{"formula": "hexagonal Si3N4(10-10) deposited on MgSiAs2(001)", "xc": "ML-r²SCAN+rVV10", "remark": "this method failed a lab check", "W_sep [J/m²]": 2.16}
{"formula": "orthorhombic BaTiO3(100) deposited on HfB2(10-11)", "xc": "ML-r²SCAN+rVV10", "remark": "this method failed a lab check", "W_sep [J/m²]": 2.05}
{"formula": "YAg(111) deposited on TiAl(101)", "xc": "ML-r²SCAN+rVV10", "remark": "this method failed a lab check", "W_sep [J/m²]": 2.36}
{"formula": "Ag(111) deposited on ScAlO3(001)", "xc": "ML-r²SCAN+rVV10", "remark": "this method failed a lab check", "W_sep [J/m²]": 0.83}
{"formula": "Pt3Si(10-1) deposited on BiGaO3(001)", "xc": "ML-r²SCAN+rVV10", "remark": "this method failed a lab check", "W_sep [J/m²]": 1.42}
{"formula": "Bi3Se4(0001) deposited on MoSi2(001)", "xc": "ML-r²SCAN+rVV10", "remark": "this method failed a lab check", "W_sep [J/m²]": 1.03}
{"formula": "As2Te3(100) deposited on Ca2Ta2O7(110)", "xc": "ML-r²SCAN+rVV10", "remark": "this method failed a lab check", "W_sep [J/m²]": 0.25}
{"formula": "Ni2B(110) deposited on BAs(100)", "xc": "ML-r²SCAN+rVV10", "remark": "this method failed a lab check", "W_sep [J/m²]": 3.28}